Surrogate-model predictions for possibly hypothetical materials (not calculations)

Calculations on NiIn2Se4 (space group P1) with ML-r²SCAN+rVV10 shifted to the HSE06 gap yield an index of refraction along c at a wavelength of 589 nm of 3.23.

Calculations on Pm-3m Ti3AlN(111) on Fm-3m Cu(110), fit 3 with ML-r²SCAN+rVV10 yield a contact potential difference V_CPD of 0.18 eV.